A fitted model's guesses for materials that may not exist (not first-principles results).

compound	space group	system	theory	remark	result
C2H9N4AgO3S	P-1	-	ML-HSE06 hybrid DFT	-	electronic permittivity 2.8
Sr3Zn2P6	#1	-	ML-r2SCAN meta-GGA	without LO-TO splitting	highest zone-center phonon 449 cm⁻¹
Ca3Ag4I10	#12	-	ML-r²SCAN+rVV10	without LO-TO splitting	highest zone-center phonon 194 cm⁻¹
La4In2S	#12	neutral La vacancy (V_La), La-rich limit	ML-r2SCAN meta-GGA	-	formation energy 2.1 eV
SrSc2F8	C2/m	interstitial F	ML-r²SCAN with HSE06 band edges	further charges may be stable	transition level above valence band (+1/0) 1.2 eV
Nb2Au	#129	-	ML-r2SCAN meta-GGA	-	plasma frequency 4.7 eV
TeS3	#167	(21-31) surface plane	ML-r2SCAN meta-GGA	-	ionization energy 5.4 eV
Ge(110)–YNi3 interface	-	-	ML-r²SCAN with HSE06 band edges	this method failed a lab check	electron barrier 0.5 eV
neodymium aluminium borate	#155	-	ML-r2SCAN meta-GGA	without LO-TO splitting	highest zone-center phonon 1358 cm⁻¹
PrBiTe2S	#139	(101) surface plane, from the bulk band edges	ML-r2SCAN meta-GGA	4f levels left out	ionization energy 5.2 eV
bismuth trisulfide	#62	P atom occupying a S lattice site (P_S), growth conditions giving the lowest defect formation energy	ML-r²SCAN+rVV10 with HSE06 band edges	further charges may be stable	formation energy with Fermi level in mid gap 0.9 eV
a-HfO2 covered by Ru3Hf	-	-	ML-r2SCAN meta-GGA	a learned potential made the glass	unrelaxed work of separation 2.9 J/m²
Zn in Ag at 700 K	-	-	ML-r2SCAN meta-GGA	-	free energy of segregation to grain boundaries -0.1 eV
NaCa2RhTi4O12	#6	-	ML-r²SCANh	-	static dielectric constant 75
a-Y22.2Si14.8O63	-	-	an ML model of a learned potential	-	density 4.2 g/cm³
Rb2Mo3O9(TeO3)	#159	-	ML-r2SCAN meta-GGA	-	formation energy -2.0 eV per atom
Rh with S in solid solution (650 K)	-	-	ML-r2SCAN meta-GGA	-	free energy of segregation to grain boundaries -1.6 eV
ZnMnSi2O6	#15	at 300 kelvin	ML-r²SCAN+U	-	isotopically pure lattice thermal conductivity 5 W/(m K)
a-Y0.8P0.2O1.5/GaN heterojunction	-	-	ML-r²SCAN with hybrid band edges	a learned potential made the glass; this method failed a lab check	electron barrier 2.1 eV
F in Ni at 550 K	-	-	ML-r2SCAN meta-GGA	-	free energy of segregation to grain boundaries -1.5 eV
LiCa2Y3Ge4	R-3m	(0001) surface	ML-r2SCAN meta-GGA	-	surface energy 0.7 J/m²
Ca2SnS4	#11	migration of the S interstitial, ion charge: 2, path: the easiest	ML-HSE06 on a learned potential's paths	-	migration barrier 0.7 eV
CrNb4V2SiO20	#3	-	ML-HSE06 hybrid DFT	-	electronic permittivity 4.5
SrSnTe2	#123	-	ML-HSE06 hybrid DFT	-	estimated band gap 0.6 eV